Pa$_3$NiGe$_2$ (#62) by ML-DFT-r2SCAN → Debye characteristic temperature 248 K
Ba3Pd4P4 (C2/m) by ML-DFT-r2SCAN → Debye characteristic temperature 279 K
IrSF (#156) by ML-r²SCAN+rVV10 → Debye characteristic temperature 279 K
Ba$_5$CaSb$_4$ (#12) by ML-r²SCAN+rVV10 → Debye characteristic temperature 146 K
SrMg$_6$Zn$_2$ (#123) by ML-DFT-r2SCAN → Debye characteristic temperature 294 K
Ti$_2$AlGe$_3$ (#38) by ML-DFT-r2SCAN → Debye characteristic temperature 509 K
Hf$_6$Co$_{23}$ (#225) by ML-DFT-r2SCAN → Debye characteristic temperature 416 K
Y$_{15}$Sc$_2$Ga$_8$Ag$_4$ (#2) by ML-DFT-r2SCAN → Debye characteristic temperature 272 K
PdCuBi (#216) by ML-DFT-r2SCAN → Debye characteristic temperature 156 K
ScCo$_2$Sn (#225) by ML-DFT-r2SCAN → Debye characteristic temperature 450 K
Sr$_2$YMgZn$_5$Ag$_7$ (#115) by ML-DFT-r2SCAN → Debye characteristic temperature 190 K
Ce4Si3 (I-43d) by ML-r²SCAN+rVV10 → Debye characteristic temperature 270 K
YAu$_3$Cu$_2$ (#65) by ML-DFT-r2SCAN → Debye characteristic temperature 218 K
Sr4Cu3TiO9 (Pm-3n) by ML-DFT-r2SCAN → Debye characteristic temperature 529 K
Ba$_6$Mg$_{18}$Zn$_3$In$_6$Sn$_{26}$ (#12) by ML-DFT-r2SCAN → Debye characteristic temperature 228 K
Ba$_3$GeS$_5$ (#4) by ML-DFT-r2SCAN → Debye characteristic temperature 240 K
Al$_6$Ag$_2$MoIrAu$_7$ (#99) by ML-DFT-r2SCAN → Debye characteristic temperature 245 K
MnSi (#198) by ML-DFT-r2SCAN → Debye characteristic temperature 629 K
Hf$_2$Mg$_{13}$Sc$_4$Zn$_{12}$Ga$_6$ (#155) by ML-DFT-r2SCAN → Debye characteristic temperature 369 K
BiSb3S6 (P21/m) by ML-r²SCAN+rVV10 → Debye characteristic temperature 192 K
CuSc$_2$(AsO$_4$)$_2$(OH)$_2$ (#113) by ML-r²SCAN+U → Debye characteristic temperature 506 K
Ti$_6$Zn$_5$Ga (#65) by ML-DFT-r2SCAN → Debye characteristic temperature 425 K
Sr$_5$Ho$_8$Ni$_4$O$_{21}$ (#87) by ML-DFT-r2SCAN → Debye characteristic temperature 422 K
Cs$_3$Cu$_4$Si$_2$ (#12) by ML-DFT-r2SCAN → Debye characteristic temperature 166 K
Cd$_2$BiSb (#19) by ML-r²SCAN+rVV10 → Debye characteristic temperature 164 K
ErAl2Ge2 (P-3m1) by ML-DFT-r2SCAN → Debye characteristic temperature 320 K
Au2PrGe2 (I4/mmm) by ML-DFT-r2SCAN → Debye characteristic temperature 222 K
MgHf$_3$ (#139) by ML-DFT-r2SCAN → Debye characteristic temperature 267 K
Ca2Al4Cu4Pt3 (I-43m) by ML-r²SCAN+rVV10 → Debye characteristic temperature 289 K
CaIrInBi (Amm2) by ML-DFT-r2SCAN → Debye characteristic temperature 213 K
NiAgSnTe$_5$S$_4$ (#156) by ML-r²SCAN+rVV10 → Debye characteristic temperature 183 K
BaSrSi$_2$O$_6$ (#31) by ML-DFT-r2SCAN → Debye characteristic temperature 393 K